Formula	Symmetry	Case	Functional	Remark	Result
La2TiVO3N3	P21	-	ML-HSE06	-	predicted band gap 2.1 eV
Cs3Sc2(NH2)9(01-12) surface	R-3c, rhombohedral	from the bulk band edges	ML-HSE06	-	ionization potential 4.4 eV
HfTh4O	C2/c	(010) surface	ML-r2SCAN	-	surface energy 1.2 J/m²
SrSi/GaN(000-1)	-	-	ML-r2SCAN with HSE06 band edges	this method failed a lab check	electron barrier 1.3 eV
TiFeSc2	F-43m	-	ML-r2SCAN	-	bulk modulus 80 GPa
AlH2P3O10	P2_1/c, monoclinic	-	ML-r2SCANh	-	predicted band gap 7.5 eV
junction between CdSe and Al0.25Ga0.75Sb grown on GaSb(110)	-	-	ML-HSE06 + spin-orbit coupling	this method failed a lab check	hole barrier from the first layer into the second -1.4 eV
TaGe2/BeTe(001)	-	-	ML-r2SCAN with HSE06 band edges	this method failed a lab check	electron barrier 1.8 eV
NaInSe2	I-42d, tetragonal	-	ML-r2SCAN	-	predicted band gap 1.9 eV
CuSeBrCl4	C2	-	ML-r2SCAN+U+rVV10	-	predicted band gap 1.1 eV
amorphous As24Si36Te40	-	-	ML-r2SCAN with HSE06's shift	a learned potential made the glass; this method failed a lab check	predicted Tauc gap 1.0 eV
Sr3Ca2Bi3	P6_3/mcm, hexagonal	-	ML-r2SCAN+rVV10	-	plasma frequency 0.6 eV
MoSi2N4 monolayer in contact with WSi2(110)	-	-	ML-r2SCAN+rVV10 with HSE06 band edges	this method failed a lab check	electron barrier 0.4 eV
Pt(001) on a KBr(001) (rock salt type) substrate	-	-	ML-r2SCAN+rVV10 with HSE06 band edges	-	electron barrier 2.7 eV
BaBr2N2F6	R-3m	-	ML-r2SCAN+rVV10	-	hole mass 3 m_e
junction between LaAl0.5Sc0.5O3 and La0.5Y0.5ScO3 grown on SrZrO3(001)	-	-	an ML model of a dielectric-dependent hybrid + spin-orbit coupling	this method failed a lab check	electron barrier from the first layer into the second 0.0 eV
Sb2Te2Se(0001)/ZnO(11-20) heterojunction	-	-	ML-r2SCAN+rVV10 with HSE06 band edges	-	valence offset (film less substrate) 1.6 eV
crystalline GaAlC2 on amorphous HfSiO4	-	-	ML-r2SCAN	a learned potential made the glass; this method failed a lab check	effective work function 4.0 eV
Li3Zn2	R-3m	-	ML-r2SCAN	-	shear modulus 23 GPa
GeMoSe4	Cmm2, orthorhombic	selenium-on-germanium antisite defect	ML-DD-RSH-CAM	further charges may be stable	transition level above valence band (0/-1) 0.9 eV
Zr3CTe	Pnma, orthorhombic	-	ML-r2SCAN+rVV10, quasi-harmonic to first order	-	mean linear thermal expansion at 300 K by r2SCAN 8 10⁻⁶/K
Pm-3m CoGa(111) on P63/m Ca5P3O12F(0001)	-	-	ML-r2SCAN+rVV10	this method failed a lab check	work of separation 0.9 J/m²
RuAl(110) on a WO3(001) (monoclinic tungsten trioxide type) substrate	-	-	ML-r2SCAN+rVV10	this method failed a lab check	work of separation 1.0 J/m²
a-Nb0.47Ti0.35Li0.18O1.97	-	-	ML-r2SCAN with HSE06's shift	a learned potential made the glass; this method failed a lab check	predicted Tauc gap 4.1 eV
Be2Si8C9	P-4m2, tetragonal	-	ML-r2SCAN+rVV10	-	shear modulus 204 GPa
Ti5Ge3/SiGe(100)	-	-	ML-r2SCAN	-	interface energy 0.9 J/m²
HfGe/diamond(111)	-	-	ML-r2SCAN	-	interface energy 2.9 J/m²
La2FeAl3	P63/mmc	-	ML-r2SCAN, quasi-harmonic to first order	-	mean linear thermal expansion at 300 K by r2SCAN 13 10⁻⁶/K
MgPdNi	R3m	-	ML-r2SCAN	-	shear modulus 48 GPa
Al alloyed with Zr (T = 650 K)	-	-	ML-r2SCAN	-	free energy of segregation to grain boundaries -0.4 eV
ZrPtGe(001)/AlGaN2(010) [wurtzite (10-10)] interface	-	-	ML-r2SCAN+rVV10 with HSE06 band edges	this method failed a lab check	electron barrier 2.0 eV
Zr2Bi2RuO9	C2/c, monoclinic	-	ML-r2SCAN	-	mean electron mass 4 electron masses